Estimated by a model fitted to DFT

1. alpha-quartz SiO2 (P3221), As-on-Si substitution immediately neighbouring Li on the Si sublattice: ML-predicted HSE06 (remark: shallow levels aren't counted) E_C − ε(+2/+1) 7.35 eV